Properties predicted by machine learning for possibly hypothetical materials:

Compound  Theory  Result
interface of In0.25Al0.0625Ga0.6875As with GaAs0.3125P0.1875Sb0.5, strained to InP (001)  ML-HSE06 + SOC  estimated bandgap of GaAs0.3125P0.1875Sb0.5 0.87 eV
InAs/InAs0.125P0.875 on AlAs0.375Sb0.625(001)  ML-HSE06 + SOC  estimated bandgap of InAs0.125P0.875 1.12 eV
interface of Ga0.5625In0.4375Sb with In0.375Al0.625As0.625Sb0.375, strained to In0.125Al0.875Sb (110)  ML-HSE06 + SOC  estimated bandgap of In0.375Al0.625As0.625Sb0.375 0.72 eV
interface of MgTe0.5625S0.4375 with Al0.625In0.375Sb, strained to In0.25Al0.75Sb (001)  ML-HSE06 + SOC  estimated bandgap of In0.375Al0.625Sb 1.27 eV
interface of MgS with Al0.625Ga0.375As0.3125Sb0.6875, strained to Ge (110)  ML-HSE06 + SOC  estimated bandgap of Al0.625Ga0.375As0.3125Sb0.6875 0.83 eV
interface of In0.125Al0.6875Ga0.1875As with Al0.6875In0.3125P, strained to ZnSe (110)  ML-HSE06 + SOC  estimated bandgap of In0.3125Al0.6875P 2.21 eV
interface of Al0.375In0.625As with Mg0.3125Cd0.6875S, strained to InP (001)  ML-HSE06 + SOC  estimated bandgap of Cd0.6875Mg0.3125S 2.61 eV
interface of MgS with Al0.5In0.5P, strained to GaAs (001)  ML-HSE06 + SOC  estimated bandgap of In0.5Al0.5P 2.24 eV